Estimated by a model fitted to DFT

Ag in place of one Zr atom paired with Ta at a Zr site in m-ZrO2 was studied in ML-estimated HSE06 (remark: shallow levels aren't counted), where its ε(0/-1) − E_V equals 1.54 eV.

Within ML-estimated HSE06, the B_In substitutional defect in the first coordination shell of Mn at a site normally held by Zn in InGaZnO4 (P2/m) (an ordered alloy) (remark: shallow levels aren't counted) is found to have a ε(+2/+1) above the valence band maximum of 0.61 eV.

P on Si's site next to interstitial K in α-quartz SiO2 (P3221) was studied in ML-predicted HSE06, where its binding energy for P_Si(-1) + K_i(-1) → P_Si–K_i(-2) equals 0.51 eV.

Within estimated HSE06, As on C's site next to Ti on Si's site in 4H-SiC is found to have a binding energy with the Fermi level at the valence band's top of 0.46 eV.

Within estimated r2SCAN, Mo migration by the interstitial mechanism in GaP (F-43m) (zinc-blende, charge +1) is found to have a kinetic barrier to long-range diffusion of 1.21 eV.

Within ML-HSE06, yttrium substituting for gallium paired with interstitial nitrogen in wurtzite GaN (P63mc) (remark: shallow levels aren't counted) is found to have a transition level above valence band (+3/+2) of 0.09 eV.

Interstitially diffusing Pd with charge +2 in β-Ga2O3 was studied in estimated r2SCAN, where its energy barrier for diffusion (excluding formation) equals 0.79 eV.

A vacancy of In next to interstitial Co in bixbyite In2O3 was studied in estimated HSE06, where its fixed-charge binding energy for v_In(-3) + Co_i(+2) → v_In–Co_i(-1) equals 4.11 eV.

The Al_Ga-Al_In pair in CuAu-I ordered InGaAs2 (P-4m2) (an ordered alloy) was studied in ML-predicted HSE06, where its binding energy (Fermi level at the conduction band's bottom) equals -0.02 eV.

Within surrogate HSE06, a complex of a tungsten atom occupying a titanium site and substitutional zirconium on the strontium sublattice in tetragonal SrTiO3 (I4/mcm) is found to have a fixed-charge binding energy for W_Ti(+2) + Zr_Sr(+2) → W_Ti–Zr_Sr(+4) of 0.01 eV.

Within surrogate HSE06, the 1NN complex of Sc occupying one Al site with a single Li interstitial in α-Al2O3 is found to have a binding energy with pair and constituents neutral of 1.11 eV.

Within surrogate HSE06, a vacancy left by a missing Ga atom and substitutional C on the Ga site side by side in GaSb-I is found to have a binding energy at E_F = mid-gap of 0.82 eV.

A complex of substitutional Ca on the Hf sublattice and Cu at a Hf site in monoclinic HfO2 (P21/c) was studied in ML-estimated HSE06 (remark: shallow levels aren't counted), where its transition level below conduction band (-2/-3) equals 3.93 eV.

Fe atom at an interstitial site, q = +1 in HfSiO4 (I41/amd) (zircon-type) was studied in ML-predicted HSE06, where its diffusion barrier equals 0.54 eV.

A nearest-neighbor pair of O replacing a N atom and an Ag_Al substitution in w-AlN was studied in surrogate HSE06, where its Fermi-level-dependent binding energy at mid-gap equals 2.02 eV.

Within surrogate HSE06, Cd at a site normally held by Hf with a single N atom replacing O as its nearest neighbour in HfZrO4 (Pc) (an ordered alloy) is found to have a binding energy (positive if they attract) (Cd_Hf(-2) + N_O(+1) → Cd_Hf–N_O(-1)) of 0.87 eV.